This document contains no calculations or measurements, only machine-learned estimates of what each named method would give. Some random noise has been added.

The predicted relaxed work of separation for an interface holding 8.3e14 atoms/cm² of F between Os(0001) and Pt-terminated PtCoO2(0001) (remark: not checked against measurements), using ML-DFT-r2SCAN, is about 2.0 J m-2.
For the interstitial trapping energy (energy before capture minus energy after, neutral charge states throughout) for the complex formed when W at an interstitial site joins a monovacancy with one Bi substituted in its first shell in diamond cubic Si, the ML-DFT-HSE06 value is 3.2 eV.
Entry for one Ga atom in place of a host Si atom at the interface of NbAu2 (relaxed from COD 1510446) on Si(111) (remark: an idealized interface): ML-DFT-r2SCAN segregation energy (final minus initial energy as the dopant leaves the semiconductor interior for the best interface site) = about -0.9 eV.
At the ML-DFT-r2SCAN level, the relaxed adhesion energy (work per area to split the interface, minimized over which surface keeps the impurity) for an interface holding F at 12.9 atoms per nm² between Rh(111) and Si-terminated La2SiO5(010) (remark: not checked against measurements) is 1.01 J m-2.
If you need the dopant segregation energy for an extra vanadium atom between lattice sites in the interfacial region of a-ScTaO4/Si(001) (remark: an idealized interface; a learned potential made the glass), ML-DFT-r2SCAN gives -1.53 eV.
For a system consisting of a substitutional Se atom located at the Ge(001)/VSi2 (CrSi2 type) boundary (remark: an idealized interface), the ML-DFT-r2SCAN segregation energy (dopant energy at the best interface site minus that inside the semiconductor) is -2.4 eV.
With ML-DFT-r2SCAN, the energy of segregation (dopant at the optimal interface site minus dopant in the semiconductor) for the Ta_i defect at the interface that Si(001) forms with Ni2B (remark: an idealized interface) is about -1.91 eV.
In the ML-DFT-r2SCAN description of one Zn atom in an interstitial position at the buried interface of LaSi-covered SiGe(001) (remark: an idealized interface), the segregation energy (negative when the best interface site is more stable than a site inside the semiconductor) is -2.0 eV.
Result for the P_Ge substitutional defect at the plane of contact between MoSi2 and Ge(001) (remark: an idealized interface), ML-DFT-r2SCAN level, energy of segregation (dopant at the optimal interface site minus dopant in the semiconductor): -1.8 eV.
If you need the total vacancy-dopant binding energy for a vacancy whose nearest neighbours include one Sn and three N in elemental silicon (remark: all defects neutral), ML-DFT-HSE06 gives 8.1 eV.
Note on Co on Ge's site next to Cr on Ge's site in diamond-cubic Ge (Fd-3m): binding energy (positive if they attract) (between neutral defects) with ML-DFT-HSE06 is 1.4 eV.
Checked the ML-r²SCAN+rVV10 relaxed work of separation (cost per unit area of detaching the film, with the impurity on the more favourable face) for a layer of Pt3Sn(111) on a substrate of InTaO4(010) with 10.0 N atoms per square nanometre sandwiched between them (remark: this method failed a lab check: a work of adhesion's change between two substrates) and got about 0.40 J m-2.
[ML-r²SCAN+rVV10] The work of separation for Au(001) deposited over Ti at 0.18 monolayer coverage on TaN-terminated Ta2N(10-11) (remark: this method has passed no lab check, and failed one on pairs that react) is 2.9 J m-2.
